Approximate values: calculated results with some random noise added.

In the case of As for Si in plane 4 (site 1, with 4 Si as neighbours) at a contact of amorphous Ti0.50Si0.50 on Si, sample 11, the segregation energy from the bulk from approximate r2SCAN (VASP, relaxed) is 0.0 eV.
With exchange and correlation described by approximate HSE06 hybrid DFT, the binding energy (positive if they attract) (between neutral defects) for a pair made of a Si-site vacancy and Sn at the Ge position in zinc blende Si0.5Ge0.5 (alloy in an ordered configuration) (remark: Sn_Ge(0) can rearrange into a lower defect) is about 0.6 eV.
If you need the energy relative to the main interface site (in place of As, in the first atomic layer of GaAs) for C in place of As or P at the interface of In0.5Ga0.5P on GaAs(001) (1.56×10¹⁴ per cm²), approximate r2SCAN meta-GGA gives about 0.02 eV.
Approximate HSE06 hybrid DFT binding energy (positive if they attract) (between neutral defects) for a pair made of Sn at the Hf position and Lu at the Hf position in baddeleyite-type hafnium(IV) oxide: about 0.5 eV.
Our approximate HSE06 hybrid DFT estimate of the metastable transition level below conduction band (0/-1) for a pair made of Li at an interstitial site and C at the O position in monoclinic gallium sesquioxide is 1.60 eV.
This section concerns the Nb–vacancy pair moving on the Ti sublattice in hcp titanium, whose solute-vacancy binding energy (positive if they attract) in approximate r2SCAN meta-GGA is about 0.09 eV.
The binding energy (positive if they attract) (Mg_Hf(-2) + N_O(+2) → Mg_Hf–N_O(0)) that approximate PBE0 assigns to a pair made of N at the O position and Mg at the Hf position in ferroelectric orthorhombic hafnium(IV) oxide (remark: the host may rearrange around Mg_Hf–N_O(0)) is 1.62 eV.
For the Re–vacancy pair moving on the Ta sublattice in bcc elemental tantalum, the solute-vacancy binding energy (positive if they attract) at the approximate r2SCAN meta-GGA level of theory is about 0.2 eV.
